These calculated values have been blurred a little, so none is exact

[approximate HSE06] monoclinic HfO2 (P21/c), nearest-neighbor pair of a Sr_Hf substitution and C substituting for O: binding energy (positive if they attract) (C_O(+1) + Sr_Hf(-2) → C_O–Sr_Hf(-1)) = 1.38 eV